Surrogate-model predictions

When R-3m BaTiF6(01-12) on Cmc21 K2Se3(010) is calculated with estimated r²SCAN+rVV10, the ideal work of separation (W_sep) is 0.52 J/m2.
We ran estimated r²SCAN+rVV10 on Pm-3m HoTl(100) on P-4m2 Si3Ge(112) [diamond structure (110)] (remark: this method failed a lab check: work of separation) and found that its ideal work of separation (W_sep) is 3.06 J/m2.
When cubic MgAu(110) deposited on orthorhombic Si2N2O(010) is calculated with estimated r²SCAN+rVV10 (remark: this method failed a lab check: work of separation), the ideal work of separation (W_sep) is 1.79 J/m2.
When hexagonal AuSn(10-10) deposited on tetragonal TlInTe2(110) is calculated with estimated r²SCAN+rVV10 (remark: this method failed a lab check: work of separation), the ideal work of separation (W_sep) is 0.87 J/m2.
When the CoSi(110)–Sr(111) interface is calculated with estimated r²SCAN+rVV10 (remark: this method has passed no lab check, and failed one on pairs that react), the separation work is 2.07 J/m2.
We ran estimated r²SCAN+rVV10 on cubic TbHg(100) deposited on orthorhombic ScGe2(021) and found that its ideal work of separation (W_sep) is 2.57 J/m2.
When I4/mmm Ba2ZrO4(001) on P42/mnm MnO2(100) is calculated with estimated r²SCAN+rVV10, the ideal work of separation (W_sep) is 0.8 J/m2.
When Li(110) on Ti-ended Ti2SC(0001) (211 MAX structure) is calculated with estimated r²SCAN+rVV10 (remark: this method has passed no lab check, and failed one on pairs that react), the separation work is 2.15 J/m2.
We ran estimated r²SCAN+rVV10 on Pm-3m TiRe(100) on I4/mmm La2BiO2(103) and found that its ideal work of separation (W_sep) is 2.25 J/m2.
When P4/mmm CuAu(001) on P42/mnm CoF2(101) is calculated with estimated r²SCAN+rVV10 (remark: this method failed a lab check: work of separation), the ideal work of separation (W_sep) is 1.15 J/m2.
When tetragonal Ba2CaWO6(112) deposited on cubic ZnGa2O4(110) is calculated with estimated r²SCAN+rVV10, the ideal work of separation (W_sep) is 1.57 J/m2.
We ran estimated r²SCAN+rVV10 on fcc Al(100) deposited on orthorhombic ZrSi(010) and found that its ideal work of separation (W_sep) is 2.4 J/m2.